Surrogate-model predictions

wurtzite gallium(III) nitride (space group P6₃mc), pair made of a germanium-on-gallium substitution and a vanadium interstitial defect / ML-estimated HSE06 (remark: shallow levels aren't counted) / transition level ε(+2/+1) measured down from the CBM: 0.84 eV
orthorhombic Si2N2O, nearest-neighbour pair of the N monovacancy and Si substituting for O / estimated HSE06 (remark: shallow levels aren't counted) / CBM-referenced depth of ε(+1/0): 4.14 eV
4H-SiC, interstitial Cl atom as a nearest neighbour of Nb on the Si sublattice / surrogate HSE06 (remark: shallow levels aren't counted) / distance of the 0/-1 level below the conduction band: 0.37 eV
α-Al2O3, complex of Ga substituting for Al and the S-on-O substitution at nearest-neighbour separation / ML-estimated HSE06 (remark: shallow levels aren't counted) / charge transition level (+2/0) below the conduction band minimum: 6.52 eV
MgO (space group Fm-3m), Fe-on-Mg substitution immediately neighbouring a single Ba atom replacing Mg / ML-HSE06 (remark: shallow levels aren't counted) / transition level below conduction band (+2/+1): 5.92 eV
crystalline InGaZnO4, with Ga and Zn ordered in rows, scandium replacing an indium atom next to a Fe_i interstitial / ML-HSE06 (remark: shallow levels aren't counted) / transition level below conduction band (+1/0): 0.11 eV
wurtzite AlN, Li interstitial immediately neighbouring one Zn atom in place of a host Al atom / ML-predicted HSE06 (remark: shallow levels aren't counted) / ε(+1/0) measured down from the conduction band edge: 5.31 eV
HfSiO4 (space group I41/amd), manganese substituting for silicon beside iron on the hafnium site / ML-estimated HSE06 (remark: shallow levels aren't counted) / transition level below conduction band (+3/+2): 7.02 eV